Surrogate-model predictions

Crystal, Method, Remark, Work of separation [J/m²]
Nb5Si3 (110)/InTe (110) interface, surrogate r2SCAN+rVV10, -, 2.55
Cmcm TaB(010) on Pm-3m HoHg(100), surrogate r2SCAN+rVV10, -, 3.81
MgB2 (10-10)/NbGa3 (101) interface, surrogate r2SCAN+rVV10, -, 3.42
NiSi (001)/NiB (010) interface, surrogate r2SCAN+rVV10, -, 3.06
Ni (110)/Zr5Si3 (10-10) interface, surrogate r2SCAN+rVV10, -, 4.27
P-3m1 HfTe2(0001) on Cmcm Ta3N5(001), surrogate r2SCAN+rVV10, this method failed a lab check: work of separation, 0.6
P4/nmm BiOF(001) on P4/nmm NdOBr(001), surrogate r2SCAN+rVV10, -, 0.29
Cr3C (011)/Nb4AlC3 (0001) interface, surrogate r2SCAN+rVV10, -, 4.95
HfTe2 (0001)/Sb2TeSe2 (0001) interface, surrogate r2SCAN+rVV10, this method failed a lab check: work of separation, 0.32
V3B4 (001)/TiO (20-1) interface, surrogate r2SCAN+rVV10, -, 5.55
R-3m BaNiF6(10-10) on I-42m Zr3GeO8(001), surrogate r2SCAN+rVV10, -, 0.55
LuIr2 (110)/GaO2H (100) interface, surrogate r2SCAN+rVV10, this method failed a lab check: work of separation, 1.83